Estimated by a model fitted to DFT

P6<sub>3</sub>/mmc Ti (0001) on top of R-3m GaGeTe (0001) was studied in surrogate r2SCAN+rVV10 (remark: this method failed a lab check: work of separation), where its work of separation equals 1.71 J m⁻². Within surrogate r2SCAN+rVV10, Pnma PtSi (101) on top of P6<sub>3</sub>/mmc Re (10-10) is found to have a work of separation of 3.76 J m⁻². R-3c GaF<sub>3</sub> (01-12) on top of Fm-3m Rb<sub>2</sub>SnCl<sub>6</sub> (100) was studied in surrogate r2SCAN+rVV10, where its work of separation equals 0.27 J m⁻². Within surrogate r2SCAN+rVV10, Pm-3m YAg(100) on I-42d AgAlSe2(101) (remark: this method failed a lab check: work of separation) is found to have a work of separation of 2.35 J m⁻².